Estimated by a model fitted to DFT

Calculations on a hexagonal Re(10-10)/L12 VRh3(110) junction with ML-estimated r²SCAN+rVV10 yield an interface separation energy of 5.06 J m⁻².
With ML-estimated r²SCAN+rVV10, we obtain for a CrB-type NiB(010)/trigonal Se(10-10) junction (remark: this method failed a lab check: work of separation) an interface separation energy of 1.13 J m⁻².
Calculations on the Cu(111)/Ga-terminated 211 MAX-structured Ti2GaC(0001) interface with ML-estimated r²SCAN+rVV10 (remark: this method has passed no lab check, and failed one on pairs that react) yield a work of interfacial separation per unit area of 3.08 J m⁻².
Calculations on an orthorhombic CaAg(010)/FeB-type TiB(001) junction with ML-estimated r²SCAN+rVV10 yield an interface separation energy of 2.14 J m⁻².
Calculations on a cubic NiMnSb(111)/hexagonal YSi2(11-20) junction with ML-estimated r²SCAN+rVV10 yield an interface separation energy of 2.83 J m⁻².
With ML-estimated r²SCAN+rVV10, we obtain for a body-centered cubic Mo(100)/orthorhombic Ba2ZnAs2(010) junction (remark: this method failed a lab check: work of separation) an interface separation energy of 1.46 J m⁻².
Calculations on a tetragonal MnPd(110)/orthorhombic Ir2Si(001) junction with ML-estimated r²SCAN+rVV10 yield an interface separation energy of 3.6 J m⁻².
Calculations on P-3m1 Tm2O2S(0001) on Pnma MoO3(100) with ML-estimated r²SCAN+rVV10 yield an interface separation energy of 0.36 J m⁻².
With ML-estimated r²SCAN+rVV10, we obtain for the Ca(001)/cubic perovskite-structured KTaO3(110) interface (remark: this method failed a lab check: a work of adhesion's change between two substrates) a work of interfacial separation per unit area of 1.44 J m⁻².
Calculations on a tetragonal NbPd3(112)/monoclinic TaTe2(20-1) junction with ML-estimated r²SCAN+rVV10 yield an interface separation energy of 1.49 J m⁻².
With ML-estimated r²SCAN+rVV10, we obtain for a hexagonal Co(0001)/tetragonal NbTe4(100) junction an interface separation energy of 1.44 J m⁻².
Calculations on Pm-3m Ti3InN(100) on Fm-3m NbN(100) with ML-estimated r²SCAN+rVV10 yield an interface separation energy of 2.95 J m⁻².